Machine-learning estimates, not calculations

P-6m2 WN(10-10) on P63/mmc PdTe(10-10) by surrogate r2SCAN+rVV10 => interface separation energy 0.57 J/m2
Li₃Sb(100)/FeSi(100) junction by surrogate r2SCAN+rVV10 => interface separation energy 1.92 J/m2
AlInAs₂(100) [zincblende (110)]/GaSb(100) junction by surrogate r2SCAN+rVV10 => interface separation energy 1.06 J/m2
InBi(001)/YNi₂(100) junction by surrogate r2SCAN+rVV10 => interface separation energy 2.24 J/m2
P63mc BeO(0001)B on P63/mmc MoTe2(0001) by surrogate r2SCAN+rVV10 => interface separation energy 0.39 J/m2
Ag(111)/VH₂(110) junction by surrogate r2SCAN+rVV10 => interface separation energy 1.83 J/m2
P63/mmc Sm(0001) on P63/mmc Hf(10-11) by surrogate r2SCAN+rVV10 => interface separation energy 2.72 J/m2
LiI(110)/NaHF₂(01-12) junction by surrogate r2SCAN+rVV10 => interface separation energy 0.36 J/m2
YGe(001)/Ta₃AlC₂(0001) junction by surrogate r2SCAN+rVV10 => interface separation energy 3.08 J/m2
Ag₂BaS₂(0001)/Li₂CeP₂(0001) junction by surrogate r2SCAN+rVV10 => interface separation energy 1.38 J/m2
PtSi(101)/Pt(100) junction by surrogate r2SCAN+rVV10 => interface separation energy 3.92 J/m2
Cs(111)/LaGa₂(0001) junction by surrogate r2SCAN+rVV10 => interface separation energy 1.03 J/m2